Formula & Symmetry & Functional & Result \\
\hline
rhombohedral GaWN$_3$ & R3c & ML-r²SCAN & hole eff. mass (ab plane) 1.10 mₑ \\
Sc2NiCu6 & C2/m & ML-r²SCAN & reflectance at 633 nm 55.2 % \\
tetragonal BeZnTe$_2$ & P$\bar{4}$m2 & ML-r²SCAN and r²SCAN+rVV10 & refr. index 2.72 \\
orthorhombic TbZr$_3$Ir$_2$ & Fmm2 & ML-r²SCAN & volume-normalised absorption cross-section of a small spherical particle in water over 700–1350 nm 4.86 μm²/μm³ \\
Ba2LaCo3O6 & P4/mmm & ML-r²SCAN+U & maximum sphere-projected spin moment 2.24 Bohr magnetons \\
CdPdF6 & R-3 & ML-r²SCAN & vibrational free energy at 100 K 50.0 meV atom⁻¹ \\
Ca4Hf4MgAl6V4In & P3m1 & ML-r²SCAN & reflectance at 550 nm 52.0 % \\
cubic ordered In$_{0.875}$Ga$_{0.125}$P & F$\bar{4}$3m & ML-r²SCAN+rVV10 and r²SCAN & maximum longitudinal piezoelectric stress coefficient 0.03 C/m2 \\
cubic CaAg$_6$Ga$_4$ & F$\bar{4}$3m & ML-r²SCAN & unscreened Drude plasma energy 4.88 eV \\
monoclinic Rb$_2$MoI$_2$Br$_4$ & C2/m & ML-r²SCAN+U+rVV10 shifted to the HSE06 gap & E$_{onset}$ (direct absorption, α = 10/μm) 2.03 eV \\
tetragonal Pa$_2$HBr$_7$F$_2$ & I4/m & ML-r²SCAN+rVV10 shifted to the HSE06 gap & E$_{onset}$ (direct absorption, α = 1/μm) 3.38 eV \\
monoclinic Ta$_4$N & P2$_1$/c & ML-r²SCAN & universal elastic anisotropy index 0.284 \\